CoCa8Ba6 [R-3] was studied in ML-r2SCAN meta-GGA, where its C13 equals 5 GPa. ordered HgI1.5Cl0.5 [Cm] was studied in ML-HSE06 hybrid DFT, where its estimated electronic band gap E_g with SOC included equals 2.48 eV. Within ML-r2SCAN+rVV10, Cd2SF2 [I4/mmm] is found to have a theoretical density of 5.97 g/cc. NiBa2Sb2 [C2/m] was studied in ML-r2SCAN+rVV10, where its v_t equals 1.98 km/s. I4/m Hf5Te4(110) on P21/m Nb2Se3(10-1) was studied in ML-r2SCAN+rVV10, where its Φ(Hf5Te4) − Φ(Nb2Se3) equals -1.33 eV. Within ML-r2SCAN meta-GGA, Ag2V4Sc2Zr4N5 [P4/mmm] is found to have a C66 of 111.0 GPa. Within ML-r2SCAN with HSE06 band edges, a Ni4B3/3C-SiC(001) Schottky junction (remark: this method failed a lab check) is found to have a Φ_Bp of 1.62 eV. Within ML-HSE06 hybrid DFT, Ca7SCl12 [R-3] is found to have an estimated minimum direct band gap of 6.04 eV.